Estimates, from a fitted model

compound | ML-estimated E_g [eV]
LuY(FeO3)2 1.83
Li1.7Ag0.3PtS3 (C2/m, #12) 1.20
LiBaP3O9 7.88
CsEr2Cu2.76Ag0.24S5 2.12
Ti(SO3)2 3.15
GeP2 1.47
AgO7S0.06Se1.94Ta 3.55
P3As2O9 5.27
Bi1.97Al0.03Te1.857S1.142 0.32
Na0.4Cu0.6In5S8 1.77
MnBiClO2 2.55
PbBi0.18P1.82Te4 0.58
Sr6ScAl(BS3)6 3.02
Cs2CuCl2Br2 1.91
PbFeCrO4 1.71
Cs2SCl6 2.74
MnAs4Se7 1.30
SnH2WO6 (Pnn2, #34) 3.83
Y4Se3O4 1.86
Ga0.3Ni0.7N 1.08
EuLu2Te4 1.18
SrCaTiRuO6 0.86
RbTa3(MoO6)2 1.92
Tl3Nb2AsS11 1.74
K9Tm4P3W3O27 3.82
Y4Mg7Se12S 2.63
Fe1.99Ge0.01S3 0.71
Zn0.38Mn2.62O4 (I4_1/amd, #141) 2.25
HgOP0.054As0.006 2.35
C4.3Si0.7Rb5O 2.70
N2H8SnCl5.75F0.25 4.17
In0.65Ga0.35Sb 0.29